| compound | space group | system | method | remark | result |
|---|---|---|---|---|---|
| LaNiCo3B | P6/mmm | - | ML-DFT (r2SCAN) | without LO-TO splitting | maximum zone-center phonon frequency (no LO-TO splitting) 575 cm⁻¹ |
| silver bismuth diselenide (AgBiSe2) | R-3m | hydrogen interstitial defect | ML-r2SCAN with HSE06 band edges | further charges may be stable | (+/0) charge transition level above the VBM 0.69 eV |
| K2CuF5 | P4/mmm | - | ML-DFT (r2SCAN) | - | effective hole mass 4.1 m0 |
| amorphous Si66Al26C8 oxide | - | - | ML-r2SCAN+rVV10 | a learned potential made the glass | ΔEf -2.95 eV/atom |
| amorphous Ta95Fe5 oxide | - | - | ML-r2SCAN+rVV10 | a learned potential made the glass | ΔEf -3.00 eV/atom |
| LaAs2N3 | P21/m | C on N's site | ML-hybrid DFT (HSE06) | further charges may be stable | (0/-) charge transition level above the VBM 0.32 eV |
| Sn20.6Ge10.8In2.4O66.3 glass | - | - | ML-r2SCAN+rVV10 | a learned potential made the glass | ΔEf -1.71 eV/atom |
| film of ScRu on AlGaAs2(001) | - | - | ML-r2SCAN with HSE06 band edges | this method failed a lab check | φBn 0.70 eV |
| Sc4Ag4Te4IrO7 | I-42m | - | ML-DFT (r2SCAN) | - | E_form -1.89 eV/atom |
| amorphous Ge39Mg39Al18Y4 oxide | - | - | ML-hybrid DFT (HSE06) | a learned potential made the glass | estimated Eg including tail states 4.71 eV |
| Ba8PdP2 | C2/m | - | ML-DFT (r2SCAN) | - | intrinsic resistivity at 300 K 136 micro-ohm cm |
| Ga4SbAsP2 | Pmn21 | antisite arsenic on the antimony sublattice | ML-r2SCAN+rVV10 with HSE06 band edges | further charges may be stable | (+/0) charge transition level above the VBM 0.01 eV |
| P21/m MoTe2(001) grown on Pnma PtSi(011) | - | - | ML-r2SCAN+rVV10 | this method failed a lab check | work of separation W_sep 0.74 J m-2 |
| Hf2(CN2)F6 | P42/mcm | (001) surface, from the bulk band edges | ML-DFT (r2SCAN) | - | ionization potential (IP) 7.66 eV |
| CrRuIrSn | Fmmm | - | ML-hybrid DFT (HSE06) | - | estimated E_gap 0.00 eV |
| InP0.625As0.375/In0.0625Al0.625Ga0.3125As0.6875Sb0.3125 heterojunction, (001) orientation, at the in-plane lattice constant of GaSb | - | - | ML-HSE06 + spin-orbit coupling | this method failed a lab check | band offset CBM(In0.0625Al0.625Ga0.3125As0.6875Sb0.3125) − CBM(InAs0.375P0.625) 0.65 eV |